Note: every value here is a machine-learned estimate of the named method's result; none was calculated or measured. Some random noise has been added.

The short answer is that the estimated HSE06 pair binding energy (neutral pair from neutral constituents, positive = bound) for Pt on Zr's site next to interstitial Zr in HfZrO4 (Pc, an ordered alloy) is 7.8 eV.
With the estimated r2SCAN functional, the interfacial segregation energy for Be occupying one Si site at an interface site in the VN/Si(111) stack (remark: an idealized interface) works out to about -2.49 eV.
System: a complex of a vanadium substitutional and Ag at an interstitial site in elemental silicon; functional: estimated HSE06; pairing energy (positive = bound) for neutral pair from neutral constituents: 0.7 eV.
With exchange and correlation described by estimated r2SCAN, the relaxed work of separation (cost per unit area of detaching the film, with the impurity on the more favourable face) for an overlayer of RuAl(110) on TiC(001) with 12.1 atoms/nm² of S at the buried interface (remark: not checked against measurements) is about 1.0 J m-2.
Property: binding energy of the complex (neutral defects, positive means attraction); system: substitutional C on the O site next to interstitial O in MgO; estimated HSE06 value: 3.2 eV.
The estimated r2SCAN data give the dopant segregation energy for Ga on the Si sublattice at the boundary between Si(111) and a film of Cu (fcc) (remark: an idealized interface) as about -0.9 eV.
Evaluating the interfacial work of separation (both surfaces relaxed, impurity retained by the one that binds it more strongly) for Pd(111) bonded to PtCoO<sub>2</sub>(11-20) with Mn at an areal density of 13.9 nm^-2 in between (remark: not checked against measurements) with estimated r2SCAN gives 3.77 J m-2.
The entry for the Hf_i defect bound to the CV complex in Si records the estimated HSE06 incremental binding energy (separate cluster and interstitial minus the combined complex, all neutral) as 5.0 eV.
Within the estimated r2SCAN approximation, the relaxed work of separation (impurity left on the energetically preferred surface) for Cr(110)/Zr-terminated SrZrO<sub>3</sub>(101) with 11.9 atoms/nm² of O between film and substrate (remark: not checked against measurements) takes the value 0.8 J m-2.
According to estimated HSE06, the pair binding energy for neutral pair from neutral constituents (positive if bound) for Na_Si–Ni_Si in Si equals 1.62 eV.
The short answer is that the estimated r2SCAN interfacial dopant segregation energy for interstitial Mo at the buried interface of ScSi (CrB type)-covered Si(111) (remark: an idealized interface) is -1.97 eV.
The estimated HSE06 number for the binding energy (positive if they attract) (between neutral defects) of a complex of a silicon monovacancy and a substitutional copper impurity at the silicon site in quartz (O2Si) (P3_221) is 2.62 eV.
Here the film-substrate work of separation (including relaxation, with the impurity remaining on the surface where it is more stable) for the Zn(0001)/W<sub>2</sub>C(101) junction incorporating a sheet density of 5.9e14 B atoms per cm² (remark: this method has passed no lab check, and failed one on pairs that react) is given by estimated r²SCAN+rVV10 as about 1.58 J m-2.
